These calculated values have been blurred a little, so none is exact

## LaAlO3 (R-3c), N migration by the vacancy mechanism, rhombohedral, on O's site, paired with a vacancy of O, charge +1
approximate HSE06 results
3D migration barrier: 1.34 eV

## diamond-cubic Ge (Fd-3m, #227), diffusion of interstitial W, q = +1, unpaired electrons: 1
approximate r²SCAN results
remark: The search reached its limit of time before it had tried every likely hop, so a lower path is likelier than usual; If the spin changes on the way, to 3 unpaired electrons, the barrier in r2SCAN in the smaller cell could be as low as 0.66 eV
3D migration barrier: 0.91 eV

## ZrO2 (P21/c), Cl migration by the interstitial mechanism, monoclinic, charge -1
approximate HSE06 results
remark: The r2SCAN search in 240 sites also met a path whose top is at only about 1.1 eV
migration barrier in the (1 0 0) plane: 2.05 eV

## bixbyite Sc2O3 (Ia-3, #206), diffusion of the Sn_{Sc}-V_{Sc} complex, q = -2
approximate r²SCAN results
3D migration barrier: 2.47 eV

## HfO2 (P21/c), Ag migration by the interstitial mechanism, monoclinic, charge +1
approximate r²SCAN results
3D migration barrier: 2.44 eV

## In2O3 (Ia-3), F migration by the vacancy mechanism, bixbyite, on O's site, paired with a vacancy of O, charge +1
approximate r²SCAN results
remark: r2SCAN's barrier changed by -0.48 eV from the smaller supercell to the larger, so it may not be converged in the cell's size; The final single points moved r2SCAN's barrier by +0.17 eV, so it depends on the k-points, or on which electronic state a run finds; At the lowest form or the saddle a carrier is only weakly bound, and spreads over much of the supercell
3D migration barrier: 1.36 eV

## YOF (R-3m), Fe migration by the interstitial mechanism, rhombohedral, charge +1, unpaired electrons: 3
approximate r²SCAN results
migration barrier in the (0 0 1) plane: 2.72 eV

## TiO2 (I41/amd), Ca migration by the interstitial mechanism, anatase, charge +2
approximate HSE06 results
3D migration barrier: 0.72 eV